Surrogate-model predictions

- HfB2 (10-11)/HgCdTe2 (100) [zincblende (110)] junction: ML-predicted r2SCAN+rVV10 (remark: this method failed a lab check: work of separation) ideal work of separation 1.53 J/m²
- bcc W (100)/TiB2 (0001) junction: ML-predicted r2SCAN+rVV10 ideal work of separation 6.11 J/m²
- NbRuSb (110)/InGaSb2 (112) [zincblende (110)] junction: ML-predicted r2SCAN+rVV10 ideal work of separation 2.1 J/m²
- AgCl (100)/cubic CuI (100) junction: ML-predicted r2SCAN+rVV10 ideal work of separation 0.38 J/m²
- Pt2Ge (11-21)/Ru5Si3 (100) junction: ML-predicted r2SCAN+rVV10 ideal work of separation 3.88 J/m²
- In (001)/K2PtS2 (011) junction: ML-predicted r2SCAN+rVV10 (remark: this method failed a lab check: work of separation) ideal work of separation 0.46 J/m²
- ZrC (100)/Se (10-10) junction: ML-predicted r2SCAN+rVV10 (remark: this method failed a lab check: work of separation) ideal work of separation 1.14 J/m²
- Cmcm NbB(010) on Fm-3m Ir(111): ML-predicted r2SCAN+rVV10 ideal work of separation 5.75 J/m²
- In (101)/anti-CdI2-type Ta2C (01−12) interface: ML-predicted r2SCAN+rVV10 (remark: this method has passed no lab check, and failed one on pairs that react) ideal work of separation 2.76 J/m²
- Pnma ZrPtGe(001) on Fd-3m Ge(111): ML-predicted r2SCAN+rVV10 (remark: this method failed a lab check: work of separation) ideal work of separation 2.48 J/m²
- TmAu (111)/δ-NbN (100) junction: ML-predicted r2SCAN+rVV10 ideal work of separation 2.02 J/m²
- Fm-3m PbSe(100) on Immm Na2PtO2(010): ML-predicted r2SCAN+rVV10 ideal work of separation 0.75 J/m²
- Nb2AlC (0001)/MoSi2 (001) junction: ML-predicted r2SCAN+rVV10 ideal work of separation 4.85 J/m²
- R-3m MgAl2Se4(0001) on F-43m GaP(111)B: ML-predicted r2SCAN+rVV10 ideal work of separation 0.31 J/m²
- LaRu2 (100)/AuZn (111) junction: ML-predicted r2SCAN+rVV10 ideal work of separation 2.76 J/m²
- SrH2 (100)/AlAs (111)A junction: ML-predicted r2SCAN+rVV10 ideal work of separation 1.46 J/m²
- In4Se3 (010)/BaWO4 (001) junction: ML-predicted r2SCAN+rVV10 ideal work of separation 0.24 J/m²
- Cd (0001)/antifluorite-type Na2O (110) interface: ML-predicted r2SCAN+rVV10 (remark: this method failed a lab check: a work of adhesion's change between two substrates) ideal work of separation 0.78 J/m²
- K(110) on NbO(110) (niobium monoxide structure): ML-predicted r2SCAN+rVV10 (remark: this method has passed no lab check, and failed one on pairs that react) ideal work of separation 0.91 J/m²
- P63/mmc Tc(10-11) on Pnma PbBr2(001): ML-predicted r2SCAN+rVV10 (remark: this method failed a lab check: work of separation) ideal work of separation 1.07 J/m²
- FeAl6 (001)/NiSi2 (111) junction: ML-predicted r2SCAN+rVV10 ideal work of separation 2.63 J/m²
- TiC (100)/RuSb2 (010) junction: ML-predicted r2SCAN+rVV10 (remark: this method failed a lab check: work of separation) ideal work of separation 1.32 J/m²
- I41md NbAs(101) on Fm-3m Rh(111): ML-predicted r2SCAN+rVV10 ideal work of separation 4.09 J/m²
- Pt2Si (100)/CaNb2O4 (100) junction: ML-predicted r2SCAN+rVV10 (remark: this method failed a lab check: work of separation) ideal work of separation 1.88 J/m²
- ScPt (111)/Hf5Si3 (0001) junction: ML-predicted r2SCAN+rVV10 ideal work of separation 4.32 J/m²
- NbIr3 (110)/CuAl (11-2) junction: ML-predicted r2SCAN+rVV10 ideal work of separation 4.9 J/m²
- TmTl (110)/CuBS2 (101) junction: ML-predicted r2SCAN+rVV10 (remark: this method failed a lab check: work of separation) ideal work of separation 1.97 J/m²
- I4/mmm NbGa3(001) on P4/mmm MnPd(101): ML-predicted r2SCAN+rVV10 ideal work of separation 3.18 J/m²
- ZrCl2 (0001)/cubic CdS (110) junction: ML-predicted r2SCAN+rVV10 ideal work of separation 0.25 J/m²
- Pm-3m ZrRh3(110) on Pmn21 AgCd2GaS4(100): ML-predicted r2SCAN+rVV10 (remark: this method failed a lab check: work of separation) ideal work of separation 2.26 J/m²
- Pt2B (0001)/SiTe2 (0001) junction: ML-predicted r2SCAN+rVV10 ideal work of separation 1.48 J/m²
- FeP2 (001)/SnSe (111) [Cmcm] junction: ML-predicted r2SCAN+rVV10 ideal work of separation 1.34 J/m²